intermetallic MgPd<sub>3</sub> (space group Pm-3m, #221) | ML-r2SCAN | mean imaginary dielectric constant ε₂ due to interband transitions at wavelengths of 800 to 2500 nm: 28.4
La<sub>21</sub>CeTeIr<sub>7</sub>Se<sub>14</sub> (space group I-4m2, #119) | ML-r²SCAN+rVV10 | mean imaginary dielectric constant ε₂ due to interband transitions at wavelengths of 800 to 2500 nm: 15.4
intermetallic Ta<sub>2</sub>CuGa<sub>2</sub> (space group C2/m, #12) | ML-r2SCAN | mean imaginary dielectric constant ε₂ due to interband transitions at wavelengths of 800 to 2500 nm: 34.8
intermetallic NiPd<sub>6</sub>Sn (space group Fm-3m, #225) | ML-r2SCAN | mean imaginary dielectric constant ε₂ due to interband transitions at wavelengths of 800 to 2500 nm: 57.2
Tl<sub>2</sub>Mo<sub>9</sub>S<sub>11</sub> (thallium molybdenum sulfide) (space group R-3c, #167) | ML-r2SCAN | mean imaginary dielectric constant ε₂ due to interband transitions at wavelengths of 800 to 2500 nm: 6.3
intermetallic Ta<sub>14</sub>NbRu (space group Cmmm, #65) | ML-r2SCAN | mean imaginary dielectric constant ε₂ due to interband transitions at wavelengths of 800 to 2500 nm: 35.8
Pt<sub>9</sub>Re<sub>12</sub>Fe<sub>2</sub>Ga<sub>4</sub>Cs<sub>3</sub> (space group Cm, #8) | ML-r2SCAN | mean imaginary dielectric constant ε₂ due to interband transitions at wavelengths of 800 to 2500 nm: 23.6
intermetallic Ta<sub>2</sub>NbAl (space group P4/mmm, #123) | ML-r2SCAN | mean imaginary dielectric constant ε₂ due to interband transitions at wavelengths of 800 to 2500 nm: 39.5
RuLaBN (space group P4/nmm, #129) | ML-r2SCAN | mean imaginary dielectric constant ε₂ due to interband transitions at wavelengths of 800 to 2500 nm: 20.2
Sr<sub>2</sub>Pt<sub>4</sub>In<sub>3</sub>Ge (strontium platinum indium germanide) (space group P-4m2, #115) | ML-r2SCAN | mean imaginary dielectric constant ε₂ due to interband transitions at wavelengths of 800 to 2500 nm: 43.0
ordered LaPt<sub>2</sub>Sn<sub>0.5</sub>Si<sub>1.5</sub> (space group P-4m2, #115) | ML-r2SCAN | mean imaginary dielectric constant ε₂ due to interband transitions at wavelengths of 800 to 2500 nm: 27.5
intermetallic Zn<sub>10</sub>MoRu<sub>5</sub> (space group C2/m, #12) | ML-r2SCAN | mean imaginary dielectric constant ε₂ due to interband transitions at wavelengths of 800 to 2500 nm: 35.8
intermetallic Sc<sub>3</sub>Cu<sub>2</sub>Zn<sub>4</sub> (space group C2/m, #12) | ML-r2SCAN | mean imaginary dielectric constant ε₂ due to interband transitions at wavelengths of 800 to 2500 nm: 36.0
Ba2Fe (space group Fd-3m) | ML-r2SCAN | mean imaginary dielectric constant ε₂ due to interband transitions at wavelengths of 800 to 2500 nm: 26.2
Sr2Cu3Zn4Ga (space group P-4m2) | ML-r2SCAN | mean imaginary dielectric constant ε₂ due to interband transitions at wavelengths of 800 to 2500 nm: 45.3
Zr<sub>2</sub>PTe (space group P6<sub>3</sub>/mmc, #194) | ML-r²SCAN+rVV10 | mean imaginary dielectric constant ε₂ due to interband transitions at wavelengths of 800 to 2500 nm: 26.4
Hf5Ge3Se (space group P63/mcm) | ML-r2SCAN | mean imaginary dielectric constant ε₂ due to interband transitions at wavelengths of 800 to 2500 nm: 32.5
Pd<sub>7</sub>Pu<sub>7</sub>Pr<sub>2</sub>Ba<sub>8</sub>Se<sub>24</sub> (space group P2<sub>1</sub>/m, #11) | ML-r²SCAN+rVV10 | mean imaginary dielectric constant ε₂ due to interband transitions at wavelengths of 800 to 2500 nm: 2.9
intermetallic LaPdGa (space group P-6m2, #187) | ML-r2SCAN | mean imaginary dielectric constant ε₂ due to interband transitions at wavelengths of 800 to 2500 nm: 41.0
intermetallic Y<sub>5</sub>Ir<sub>6</sub> (space group Cmmm, #65) | ML-r2SCAN | mean imaginary dielectric constant ε₂ due to interband transitions at wavelengths of 800 to 2500 nm: 34.1
Y2Ru3Au (space group R-3m) | ML-r2SCAN | mean imaginary dielectric constant ε₂ due to interband transitions at wavelengths of 800 to 2500 nm: 57.6
intermetallic Sr<sub>3</sub>Zn<sub>2</sub>In<sub>2</sub> (space group C2/m, #12) | ML-r2SCAN | mean imaginary dielectric constant ε₂ due to interband transitions at wavelengths of 800 to 2500 nm: 29.4
Ba2AgN (space group Cmcm) | ML-r²SCAN+rVV10 | mean imaginary dielectric constant ε₂ due to interband transitions at wavelengths of 800 to 2500 nm: 9.0
Y3Ga3InGe2 (space group P-62m) | ML-r2SCAN | mean imaginary dielectric constant ε₂ due to interband transitions at wavelengths of 800 to 2500 nm: 43.2